compound & space group & system & functional & remark & result \\
\hline
LiCdAlP$_2$ & #115 & - & ML-DFT-r2SCAN & - & estimated band gap 1.61 eV \\
Gd2S3 & Fddd & (010) surface & ML-RPBE & - & adsorption energy of Cl by RPBE -0.40 eV \\
cubic SrO(100) covered by cubic Ta$_3$Al$_2$C(110) & - & - & ML-r2SCAN+rVV10 & this method failed a lab check & work of separation 1.53 J/m² \\
VCr & #65 & (130)-oriented surface & ML-DFT-r2SCAN & - & work function 3.91 eV \\
Au$_2$Bi/3C-SiC(001) interface & - & - & ML-DFT-r2SCAN & - & interface energy 1.04 J/m² \\
amorphous Ti62Ba13Si14Hf11 oxynitride with 48% N & - & - & ML-r2SCAN with HSE06's shift & a learned potential made the glass; this method failed a lab check & estimated Tauc gap 3.13 eV \\
Ta$_3$VAl$_4$ & #166 & - & ML-r2SCAN, from the Fermi surface & - & mean plasma frequency 3.47 eV \\
BaCaTi4O10 & P4/ncc & neutral O vacancy, O-rich & ML-r2SCAN+U & - & formation energy 4.87 eV \\
Lu2ZrO5 & P-1 & - & ML-DFT-r2SCAN & - & estimated band gap 4.18 eV \\
KCe$_2$CuSe$_4$ & #157 & - & ML-DFT-r2SCAN & - & mean electron effective mass 15.8 m_e \\
Re$_2$P/c-BN(110) interface & - & - & ML-r2SCAN with HSE06 band edges & this method failed a lab check & electron barrier 3.17 eV \\
Zr4Co15Cu6 & Pmm2 & - & ML-DFT-r2SCAN & - & formation energy -0.09 eV/atom \\
Hg$_2$GeTe$_4$ & #82 & (114)-oriented surface & ML-DFT-r2SCAN & - & adsorption energy of S by r2SCAN 0.11 eV \\
I4/mmm Y2BiO2(001) on P-1 HfZrO4(001) [baddeleyite (001)] & - & - & ML-r2SCAN+rVV10 with HSE06 band edges & this method failed a lab check & electron barrier 0.72 eV \\
Ca$_{0.5}$Pb$_{0.5}$SnO$_3$/AgSbO$_3$, strained to BaTiO$_3$ (001) & - & - & an ML model of a dielectric-dependent hybrid+SOC & this method failed a lab check & electron barrier from the first layer into the second -2.49 eV \\
orthorhombic Ba₂CeCu₄O₈ & Cmmm, #65 & Ce and Ba on each other's sites, charge: 0 & ML-DFT-r2SCAN & - & energy to exchange two nearby atoms 1.26 eV \\